Rough figures, taken from calculations and perturbed at random

rutile germanium dioxide, defect pair of Al replacing Ge and Ga replacing Ge by approximate HSE (remark: the host may rearrange around Al_Ge–Ga_Ge(+1)) -> trap level Et − Ev (+/0) -0.07 eV
wurtzite zinc oxide (P6_3mc, hexagonal), defect pair of Ga replacing Zn and N replacing O by approximate HSE -> trap level Et − Ev (+/0) 0.43 eV
α-alumina, defect pair of N replacing O and the Cu interstitial by approximate HSE (remark: the host may rearrange around N_O–Cu_i(-2)) -> trap level Et − Ev (0/2-) 7.82 eV
fluorite calcium fluoride, defect pair of Na replacing Ca and a F interstitial by approximate HSE -> E_bind for (Na_Ca-F_i)^- from Na_Ca^- + F_i^0 (isolated defects minus complex) 0.43 eV
wurtzite aluminum nitride (P6_3mc, hexagonal), defect pair of Be replacing Al and Ti replacing Al by approximate HSE -> trap level Et − Ev (0/-) 3.9 eV
monoclinic HfO2 (P21/c), C on O's site next to F on O's site by approximate HSE -> E_bind for (C_O-F_O)^- from C_O^2- + F_O^+ (isolated defects minus complex) 0.36 eV
yttrium oxyfluoride (R-3m, rhombohedral), Au_i migration, rhombohedral, charge state +1 by approximate r²SCAN -> migration energy in the (0 0 1) plane 1.55 eV
disilicon dinitride oxide (Cmc2_1, orthorhombic), defect pair of B replacing Si and F replacing O by approximate HSE (remark: the host may rearrange around F_O(0)) -> E_bind for neutral pair from neutral constituents (isolated defects minus complex) 6.11 eV
α-quartz silica (P3_221, trigonal), defect pair of Sn replacing Si and a missing Si atom by approximate HSE (remark: Sn_Si–v_Si(0) may not be converged; Sn_Si–v_Si can rearrange into a lower defect) -> E_bind for (Sn_Si-v_Si)^0 from Sn_Si^0 + v_Si^0 (isolated defects minus complex) 1.8 eV
cubic yttrium oxide (Ia-3, cubic), defect pair of Si replacing Y and Zr replacing Y by approximate HSE -> E_bind for (Si_Y-Zr_Y)^2+ from Si_Y^+ + Zr_Y^+ (isolated defects minus complex) -0.23 eV
cubic gallium arsenide, defect pair of Mg replacing Ga and Se replacing As by approximate HSE -> E_bind for neutral pair from neutral constituents (isolated defects minus complex) 1.65 eV
monoclinic gallium oxide, defect pair of Ti replacing Ga and Zr replacing Ga by approximate HSE -> E_bind for Fermi level at the conduction band minimum (isolated defects minus complex) 0.24 eV
silicon (Fd-3m, cubic), diffusion of the As_Si-v_Si complex, diamond-cubic, charge state -1, unpaired electrons: 2 by approximate r²SCAN (remark: If the spin changes on the way, to 0 unpaired electrons, the barrier in r2SCAN could be as low as 1.15 eV; If the spin changes on the way, to 0 unpaired electrons, the barrier in HSE06 could be as low as 1.19 eV) -> energy barrier for three-dimensional migration 1.32 eV
WSe2 (P63/mmc), S migration by the vacancy mechanism, bulk 2H, on Se's site, paired with a vacancy of Se, charge 0 by approximate HSE -> migration energy in the (0 0 1) plane 3.65 eV
lanthanum oxide (P-3m1, trigonal), H_i migration, hexagonal, charge state -1 by approximate r²SCAN -> migration energy in the (0 0 1) plane 1.3 eV
HZO (Pc, monoclinic), defect pair of N replacing O and W replacing Hf, an ordered alloy by approximate HSE (remark: a level of N_O–W_Hf may be missing) -> E_bind for (N_O-W_Hf)^+ from N_O^- + W_Hf^2+ (isolated defects minus complex) 1.41 eV